Learned estimates of DFT results for materials that may not exist (not calculations)

Formula  Symmetry  Method  Result
Na2CuAs  F-43m  ML-r2SCAN+rVV10, quasi-harmonic to first order  direction-averaged linear expansion coefficient α$_{L}$(300 K) computed with the r2SCAN functional 30.9 ppm/°C
tetragonal Si$_{5}$Te$_{4}$  I4/m  ML-DFT-r2SCAN  α$_{V}$/3 at room temperature 13.2 ppm/°C
Sc2IrAuC  P4/mmm  ML-r2SCAN, quasi-harmonic to first order  direction-averaged linear expansion coefficient α$_{L}$(300 K) computed with the r2SCAN functional 7.9 ppm/°C
CaCd3S4  I4/m  ML-r2SCAN+rVV10, quasi-harmonic to first order  direction-averaged linear expansion coefficient α$_{L}$(300 K) computed with the r2SCAN functional 8.6 ppm/°C
VC  Fm-3m  ML-r2SCAN, quasi-harmonic to first order  direction-averaged linear expansion coefficient α$_{L}$(300 K) computed with the r2SCAN functional 7.9 ppm/°C
tetragonal Zr$_{2}$CuIn  P4/mmm  ML-DFT-r2SCAN  α$_{V}$/3 at room temperature 10.4 ppm/°C
cubic ordered GaSb$_{0.25}$As$_{0.75}$  F$\bar{4}$3m  ML-DFT-r2SCAN  α$_{V}$/3 at room temperature 6.7 ppm/°C
monoclinic LiAl$_{3}$  C2/m  ML-r2SCAN, quasi-harmonic to first order  direction-averaged linear expansion coefficient α$_{L}$(300 K) computed with the r2SCAN functional 20.8 ppm/°C
hexagonal Zr$_{2}$PaCdPt$_{2}$  P$\bar{6}$m2  ML-r2SCAN, quasi-harmonic to first order  direction-averaged linear expansion coefficient α$_{L}$(300 K) computed with the r2SCAN functional 9.2 ppm/°C
YTi2Fe9  C2/m  ML-DFT-r2SCAN  α$_{V}$/3 at room temperature 9.7 ppm/°C
hexagonal GdNb$_{7}$O$_{19}$  P$\bar{6}$c2  ML-DFT-r2SCAN  α$_{V}$/3 at room temperature 6.4 ppm/°C
cubic Cs$_{2}$KFeF$_{6}$  Fm$\bar{3}$m  ML-r2SCAN, quasi-harmonic to first order  direction-averaged linear expansion coefficient α$_{L}$(300 K) computed with the r2SCAN functional 27.6 ppm/°C
hexagonal ordered SnTe$_{0.6}$Se$_{0.2}$S$_{0.2}$  P6$_{3}$/mmc  ML-DFT-r2SCAN  α$_{V}$/3 at room temperature 19.9 ppm/°C
cubic Na$_{2}$CaF$_{4}$  Fd$\bar{3}$m  ML-r2SCAN+rVV10, quasi-harmonic to first order  direction-averaged linear expansion coefficient α$_{L}$(300 K) computed with the r2SCAN functional 23.3 ppm/°C
orthorhombic Zr$_{3}$Si$_{6}$Ni$_{12}$Sn$_{2}$As$_{6}$  Immm  ML-DFT-r2SCAN  α$_{V}$/3 at room temperature 11.0 ppm/°C
rhombohedral ordered Sn$_{0.75}$Ge$_{0.25}$S  R3m  ML-r2SCAN+rVV10, quasi-harmonic to first order  direction-averaged linear expansion coefficient α$_{L}$(300 K) computed with the r2SCAN functional 12.9 ppm/°C
Hf3PtO8  P3221  ML-DFT-r2SCAN  α$_{V}$/3 at room temperature 5.4 ppm/°C
NbAsS2  P-3m1  ML-r2SCAN, quasi-harmonic to first order  direction-averaged linear expansion coefficient α$_{L}$(300 K) computed with the r2SCAN functional 12.8 ppm/°C
rhombohedral BeInAsS  R3m  ML-r2SCAN, quasi-harmonic to first order  direction-averaged linear expansion coefficient α$_{L}$(300 K) computed with the r2SCAN functional 7.2 ppm/°C
rhombohedral Ni$_{2}$VGa  R$\bar{3}$  ML-DFT-r2SCAN  α$_{V}$/3 at room temperature 12.0 ppm/°C
cubic MnRu  Pm$\bar{3}$m  ML-DFT-r2SCAN  α$_{V}$/3 at room temperature 9.1 ppm/°C
orthorhombic CdSnSe$_{2}$  Pna2$_{1}$  ML-r2SCAN+rVV10, quasi-harmonic to first order  direction-averaged linear expansion coefficient α$_{L}$(300 K) computed with the r2SCAN functional 6.1 ppm/°C
Sc2FeAgC  P4/mmm  ML-r2SCAN, quasi-harmonic to first order  direction-averaged linear expansion coefficient α$_{L}$(300 K) computed with the r2SCAN functional 8.7 ppm/°C
La2TiO5  Pnnm  ML-r2SCAN, quasi-harmonic to first order  direction-averaged linear expansion coefficient α$_{L}$(300 K) computed with the r2SCAN functional 8.3 ppm/°C
cubic Co$_{3}$CuSi$_{8}$  Pm$\bar{3}$m  ML-DFT-r2SCAN  α$_{V}$/3 at room temperature 8.8 ppm/°C
hexagonal ordered W$_{0.75}$Mo$_{0.25}$S$_{2}$  P$\bar{6}$m2  ML-r2SCAN+rVV10  α$_{V}$/3 at room temperature 6.8 ppm/°C
triclinic Ni$_{4}$Mo$_{3}$RuO$_{8}$  P1  ML-DFT-r2SCAN  α$_{V}$/3 at room temperature 6.2 ppm/°C
orthorhombic P$_{2}$O$_{5}$ (diphosphorus pentoxide)  Pmmn  ML-r2SCAN+rVV10  α$_{V}$/3 at room temperature 11.2 ppm/°C
La3Al5O12  Ia-3d  ML-r2SCAN, quasi-harmonic to first order  direction-averaged linear expansion coefficient α$_{L}$(300 K) computed with the r2SCAN functional 7.0 ppm/°C
pyroxene-type BiGaO$_{3}$  -  ML-r2SCAN, quasi-harmonic to first order  direction-averaged linear expansion coefficient α$_{L}$(300 K) computed with the r2SCAN functional 5.2 ppm/°C
Sc3SnC  Pm-3m  ML-r2SCAN, quasi-harmonic to first order  direction-averaged linear expansion coefficient α$_{L}$(300 K) computed with the r2SCAN functional 8.4 ppm/°C
Zn2AlO2N  Cmc21  ML-r2SCAN, quasi-harmonic to first order  direction-averaged linear expansion coefficient α$_{L}$(300 K) computed with the r2SCAN functional 4.5 ppm/°C